Estimated by a model fitted to DFT

ML-r2SCAN+rVV10 run on Y(0001)/AlPO4(10−12) stack (remark: this method failed a lab check: a work of adhesion's change between two substrates) finished: reversible work per unit area to separate the interface into two free surfaces = 1.94 J/m2
ML-r2SCAN+rVV10 run on P63/mmc MnSb(10-10) on Pm-3m CoAl(110) finished: work per unit area to separate the interface into two free surfaces = 2.57 J/m2
ML-r2SCAN+rVV10 run on TaB2(10-11)/Ag2SeO4(011) (remark: this method failed a lab check: work of separation) finished: work per unit area to separate the interface into two free surfaces = 1.36 J/m2
ML-r2SCAN+rVV10 run on Pm-3m CuAu3(111) on I41md NbAs(001) finished: work per unit area to separate the interface into two free surfaces = 3.6 J/m2